# Approximate values from a learned model for materials that may not exist (not calculations)

- MgMn2 (P63/mmc): ML-DFT-r2SCAN ε″ (interband, 3 eV) 10.8
- Ta₃W₄C₂ (P3̄m1): ML-DFT-r2SCAN ε″ (interband, 3 eV) 18.2
- Eu₂Au₆Al₃ (R3̄c): ML-DFT-r2SCAN ε″ (interband, 3 eV) 9.9
- TiPt5Al2 (I4/mmm): ML-DFT-r2SCAN ε″ (interband, 3 eV) 23.2